Task: estimate the ML-r2SCAN+rVV10 result for the orthorhombic FeSi2(110)/monoclinic HfO2(10-1) interface (remark: this method failed a lab check).
Answer: interface separation energy 1.63 J/m^2

Q: What does ML-r2SCAN meta-GGA give for Ba6Mg18Zn7Cu3 (Fm-3m)?
A: The intraband plasma frequency is 2.39 eV.

Task: estimate the ML-r2SCAN+U result for Sr2MgTiO5 (Ima2) (remark: without LO-TO splitting).
Answer: highest phonon wavenumber at q = 0 (without LO–TO splitting) 776 cm⁻¹

Task: estimate the ML-r2SCAN meta-GGA result for BiCoSe (Pmn2_1).
Answer: bulk modulus B 94 GPa

Task: estimate the ML-r2SCAN meta-GGA result for a KVN2(110) slab (Immm).
Answer: ionisation energy 3.79 eV

Q: What does ML-r2SCAN meta-GGA give for Zr3GeO8 (C222) (remark: without LO-TO splitting)?
A: The highest phonon wavenumber at q = 0 (without LO–TO splitting) is 777 cm⁻¹.

Task: estimate the ML-r2SCAN+rVV10 result for amorphous Si0.38Ti0.33Al0.29O0.742N0.742 (remark: a learned potential made the glass).
Answer: formation energy -2.17 eV atom⁻¹

Q: What does ML-r2SCAN meta-GGA give for the Zr_Ru + Ru_Zr antisite pair in Zr3Si8Ru4Rh4 (P-4c2) (charge: 0)?
A: The E_f (close antisite pair) is 2.76 eV.